Properties predicted by machine learning for possibly hypothetical materials (not calculations).

1. cubic Sn₅La₉Ac₆N₅ (Pm3̄m, #221), neutral point defect V_N, μ_N at the N-rich limit: ML-r²SCAN formation energy 3.33 eV
2. tetragonal Hf₈As₅ (P4̄m2, #115), neutral point defect V_As, μ_As at the As-rich limit: ML-r²SCAN formation energy 3.33 eV
3. hexagonal Ta₄NiS₈ (P6₃/mmc, #194), neutral point defect V_S, μ_S at the S-rich limit: ML-r²SCAN formation energy 3.39 eV
4. rhombohedral ReTiC₂ (R3̄m, #166), neutral point defect V_C, μ_C at the C-rich limit: ML-r²SCAN formation energy -0.38 eV
5. monoclinic Ga₄Ta₃Ge₅C (Cm, #8), neutral point defect V_Ga, μ_Ga at the Ga-rich limit: ML-r2SCAN+rVV10 formation energy 0.65 eV
6. rhombohedral ordered Mg₀.₅Cd₀.₅TiO₃ (R3, #146), neutral point defect V_O, μ_O at the O-rich limit: ML-r²SCAN formation energy 4.91 eV
7. Ti4Fe5Al (P4/mmm), neutral Al vacancy, Al-rich: ML-r²SCAN formation energy 3.21 eV
8. monoclinic Zn₃Si₂O₇ (P2₁/c, #14), neutral point defect V_Zn, μ_Zn at the Zn-rich limit: ML-r²SCAN formation energy 6.95 eV
9. trigonal ZrTlNaCl₆ (P3̄1c, #163), neutral point defect V_Zr, μ_Zr at the Zr-rich limit: ML-r2SCAN+rVV10 formation energy 11.47 eV
10. orthorhombic Ca₅Ge₂ (Cccm, #66), neutral point defect V_Ca, μ_Ca at the Ca-rich limit: ML-r²SCAN formation energy 0.88 eV
11. orthorhombic PbCa₂O₄ (Pbam, #55), neutral point defect V_Pb, μ_Pb at the Pb-rich limit: ML-r²SCAN formation energy 7.74 eV
12. Na2In2GeS6 (Cc), neutral S vacancy, S-rich: ML-r²SCAN formation energy 1.57 eV